Mg2La2Rh [P4/mmm, tetragonal] / ML-r2SCAN / N(EF): 0.8 per eV per atom
CaTiTe3 [P6_3/mmc, hexagonal] / ML-r²SCAN+rVV10 / N(EF): 0.40 per eV per atom
Ca2Pt5Hf [Pbam] / ML-r2SCAN / N(EF): 0.16 per eV per atom
PdCu4Al2 [I4/mmm] / ML-r2SCAN / N(EF): 0.30 per eV per atom
V2Cd2Sn7Ru [Pnn2, orthorhombic] / ML-r2SCAN / N(EF): 0.42 per eV per atom
VGa2 [Cmmm, orthorhombic] / ML-r2SCAN / N(EF): 0.33 per eV per atom
ScMg2Ge [P4/mmm, tetragonal] / ML-r2SCAN / N(EF): 0.33 per eV per atom
Sc3Ti2Ga3 [P-1, triclinic] / ML-r2SCAN / N(EF): 0.51 per eV per atom
Sc2Ga4Ir4Au3 [I4/mmm] / ML-r2SCAN / N(EF): 0.32 per eV per atom
WCuSi2 [I4/mmm, tetragonal] / ML-r2SCAN / N(EF): 0.27 per eV per atom
Ca2SiAu [P2_1/m, monoclinic] / ML-r2SCAN / N(EF): 0.48 per eV per atom
Ca3RhIn3Ti2 [P-62m, hexagonal] / ML-r2SCAN / N(EF): 0.71 per eV per atom